Surrogate-model predictions for possibly hypothetical materials (not calculations).

Y2Ni3 (Cmce), (010) surface; ML-DFT (r2SCAN); tensile surface stress averaged over directions 2.14 N/m
CsMnAs3S6 (P31c, no. 159); ML-r2SCAN and PBEsol+U; largest harvesting figure 0.19 GPa
LiH4F5 (I41/a, no. 88); ML-DFT (r2SCAN); isochoric specific heat at 298 K 1.38 J/(g K)
GaAs0.6875P0.3125/InAs0.625P0.375 on Zn0.875Cd0.125Se(001); ML-HSE06 + SOC; predicted second layer's gap 0.72 eV
cesium sodium europium antimonide (CsNaEu2Sb2) (P4mm, no. 99); ML-r2SCAN+rVV10; cohesive energy 3.03 eV/atom
cobalt nickel germanide (CoNi3Ge2) (P-1, no. 2); ML-DFT (r2SCAN); interband ε2 (0.75 eV) 48.8
magnesium beryllium manganese oxide (Mg3Be3MnO8) (R-3m, no. 166); ML-r2SCAN+U; hole mass (in the ab plane) 2.67 m_e
RhMo6S8 (R-3); ML-DFT (r2SCAN); interband ε2 (0.75 eV) 13.0
titanium iridium sulfide (Ti2IrS6) (P-6m2, no. 187); ML-r2SCAN+rVV10; reflectance (450 nm) 33.9 %
strontium fluoride (SrF3) (P63cm, no. 185); ML-DFT (r2SCAN); longitudinal sound speed 4.79 km/s
Ba3Pd7Ag2 intermetallic (Pbcn, no. 60); ML-DFT (r2SCAN); sunlight absorbed by an opaque piece 49.8 %
yttrium strontium sulfide (Y2SrS4) (Fd-3m, no. 227); ML-DFT (r2SCAN); electronic polarisability 25.8 Å³ per formula unit